Estimates, from a fitted model

Columns: ML-estimated thermal conductivity λ [W/(m K)]; ML-estimated Debye temperature [K]
Mg2HgTe3: 0.98, 164
RbPS3: 1.23, 172
Ca0.99Cd0.01F2: 8.3, 508
Mg3Nb2O8: 3.51, 575
Dy0.2Gd1.8SO2: 4.32, 368
Ag3VSe4: 0.75, 148
KBaF3: 2.42, 281
Rb3AlBr3Cl3: 0.408, 148
ZrAl2O5: 7.1, 710
LiBiSe2: 0.81, 204
Cd0.1Mg0.9Te: 2.86, 191
Sc0.9Yb0.1TlO3 [#167]: 3.33, 389
KGaS2: 2.77, 249
Cu0.55Ag0.4Ga0.2In0.8Te2: 1.39, 183
CeCuO2: 4.56, 304
Ca0.9Sr0.1F2: 5.2, 483
CdPr2S4: 1.59, 245
Si2B2O7: 8.4, 703
La3Al5O12: 6.8, 576
KScTe2 [#225]: 1.96, 211
GeSbAsSe4: 0.69, 209
SrZrBi3Br3O6: 0.75, 229
TaPPt: 7.0, 300
Rb3Pr2B3O9: 1.55, 296